Estimates from a network trained on simulations for materials that may not exist (not calculations).

[ML-r2SCAN and r2SCAN+rVV10] tetragonal SnTe4TiTl2 in I-42m: refractive index = 3.77
[ML-DFT-HSE06] triclinic BaCoNO4Se2Ti in P-1: refractive index = 2.19
[ML-DFT-HSE06] tetragonal Ba3IInSe4 in I4/mcm: refractive index = 2.30
[ML-DFT-r2SCAN] orthorhombic Ga2GeO4 in Ama2: refractive index = 1.88
[ML-r2SCAN and r2SCAN+rVV10] tetragonal As4Cd2GeSn in I-4: refractive index = 3.88
[ML-r2SCANh, of the electrons alone, at long wavelengths] orthorhombic Al4Cr2Se9 in Immm: refractive index = 2.75
[ML-DFT-HSE06] Na6CoO4 in P42/nmc: refractive index = 1.69
[ML-DFT-r2SCAN] rhombohedral InS6Sc3 in R3: refractive index = 2.75
[ML-DFT-r2SCAN] monoclinic Ca4CdO5 in C2/m: refractive index = 1.94
[ML-DFT-HSE06] tetragonal C4CdHgN4S4 in I-4: refractive index = 1.82
[ML-r2SCAN+U+rVV10 and HSE06] triclinic Ba8Bi7F48Mn2Rb7 in P-1: refractive index = 1.553
[ML-DFT-HSE06] C16H12CdN8 in P-1: refractive index = 1.69
[ML-DFT-HSE06] tetragonal F4Pd in I4/mmm: refractive index = 1.89
[ML-DFT-r2SCAN] tetragonal Hf2O7SrZn2 in I4/mmm: refractive index = 2.05
[ML-DFT-HSE06] CoSb2O6 in P42/mnm: refractive index = 2.03
[ML-HSE06, on the structure from r2SCAN+U, of the electrons alone, at long wavelengths] triclinic Bi2Ni2O5S5Sc2 in P1: refractive index = 2.85